Properties predicted by machine learning.

GeIr2Se4 (Pnma), (001)-oriented surface, from the bulk band edges; ML-r2SCAN; ionization potential (IP) 5.1 eV
Cu2O5SiZn (C2/m), (11-1)-oriented surface, from the bulk band edges; ML-HSE06; ionization potential (IP) 7.4 eV